We used a machine-learned model to estimate what the named method would give for every value below; these are not calculations or measurements. Some random noise has been added.

System: the In (101)/HfO₂ (001) (tetragonal zirconia type) interface with F at 1/4 monolayer coverage (remark: not checked against measurements); functional: ML-predicted r²SCAN; relaxed adhesion energy (work per area to split the interface, minimized over which surface keeps the impurity): 1.0 J/m2.
This section concerns the Rh (111)/Ti-terminated 312 MAX-type Ti₃SiC₂ (0001) stack with H at an areal density of 1.8 nm^-2 between the layers (remark: this method has passed no lab check, and failed one on pairs that react), whose work of separation after relaxation in ML-predicted r2SCAN+rVV10 is about 5.76 J/m2.
Result for the Ag (111)/W-terminated tungsten carbide-type WC (0001) interface after the addition of O at a dose of 1.4e15 cm^-2 (remark: this method has passed no lab check, and failed one on pairs that react), ML-predicted r2SCAN+rVV10 level, relaxed work of adhesion: 0.9 J/m2.
In the case of Rh (111) on monazite-type LaPO₄ (010) with a sheet density of 1.2e15 C atoms per cm² where the two meet (remark: this method failed a lab check: a work of adhesion's change between two substrates), the relaxed interfacial work of separation from ML-predicted r2SCAN+rVV10 is 0.5 J/m2.
The relaxed separation energy per unit area obtained with ML-predicted r2SCAN+rVV10 for Pd (111) on Pt-terminated delafossite-type PtCoO₂ (0001) with F at a coverage of 0.57 ML trapped beneath the film (remark: this method has passed no lab check, and failed one on pairs that react) is about 2.0 J/m2.
The entry for Y (0001) on α-MoB-type MoB (112) with 0.60 ML of Cr where the two meet (remark: not checked against measurements) records the ML-predicted r²SCAN interfacial work of separation as 3.19 J/m2.
The entry for Nb (110) deposited over F at an areal density of 7.9 nm^-2 on S-terminated 211 MAX-type Ti₂SC (0001) (remark: not checked against measurements) records the ML-predicted r²SCAN relaxed adhesion energy (work per area to split the interface, minimized over which surface keeps the impurity) as 0.07 J/m2.
For the separation energy per unit area (after relaxation, impurity kept on the side that minimizes the energy) for the interface between Fe (110) and Zr-terminated aluminium diboride-type ZrB₂ (0001) containing 3.8e14 atoms/cm² of Si (remark: not checked against measurements), the ML-predicted r²SCAN value is 4.4 J/m2.
Applied to the W (110)/rock salt-type NaF (001) boundary decorated with P impurities at 1.3e15 cm⁻² (remark: this method failed a lab check: a work of adhesion's change between two substrates), ML-predicted r2SCAN+rVV10 gives the impurity-modified work of separation as 0.4 J/m2.
The ML-predicted r2SCAN+rVV10 prediction for the work of separation of the In (101)/V-terminated aluminium diboride-type VB₂ (0001) interface with 1.29 ML of Ti (remark: this method has passed no lab check, and failed one on pairs that react) is 2.6 J/m2.
The interfacial work of separation obtained with ML-predicted r2SCAN+rVV10 for the Mo (110)/orthorhombic perovskite-type LaScO₃ (100) junction incorporating 2.2 atoms/nm² of N (remark: this method failed a lab check: a work of adhesion's change between two substrates) is about 2.28 J/m2.
In this work, the relaxed work of separation (cost per unit area of detaching the film, with the impurity on the more favourable face) for In (101) deposited over 5.0 Cl atoms per square nanometre on C-terminated ζ-Fe2N-type W₂C (110) (remark: this method has passed no lab check, and failed one on pairs that react) at the ML-predicted r2SCAN+rVV10 level is 0.9 J/m2.
The short answer is that the ML-predicted r2SCAN+rVV10 work of separation (relaxed, with the impurity staying on whichever surface gives the lower energy) for the Fe (110)/rock salt-type TiN (001) interface with 0.30 ML of Si (remark: this method has passed no lab check, and failed one on pairs that react) is 2.2 J/m2.
